{"compound": "Hf", "space_group": "P6₃/mmc", "system": "tantalum dissolved at low concentration", "method": "ML-r²SCAN", "solution energy referenced to the solute's elemental chemical potential [eV]": 0.7}
{"compound": "trirutile MgTa₂O₆", "system": "(101) facet", "method": "ML-r2SCAN+rVV10", "E_surf [J/m²]": 1.5}
{"compound": "stack with a mixed oxide of cesium (75%) and thulium (25%) between amorphous SiO₂ and amorphous HfO₂", "method": "ML-r²SCAN", "remark": "a learned potential made the glass; this method failed a lab check; the HfO2 is largely crystalline", "change in threshold voltage [V]": -1.75}
{"compound": "Y8RhSn2", "space_group": "Immm", "method": "ML-r²SCAN", "formation energy per atom [eV atom⁻¹]": -0.5}
{"compound": "interface between TiC and Si(001)", "method": "ML-r2SCAN with HSE06 band edges", "remark": "this method failed a lab check", "Schottky barrier to the conduction band [eV]": 0.3}
{"compound": "Co₂PdP", "space_group": "Cmcm", "method": "ML-r2SCAN, quasi-harmonic to first order", "mean linear thermal expansion coefficient at 300 K from r2SCAN [ppm/K]": 12}
{"compound": "Hf₃Ti₃CN", "space_group": "R3̄", "method": "ML-GGA-PBEsol", "electrical resistivity at 300 K [μΩ cm]": 67}
{"compound": "Sc₆CO₂N₂", "space_group": "I4mm", "method": "ML-r²SCAN", "formation energy per atom [eV atom⁻¹]": -2.2}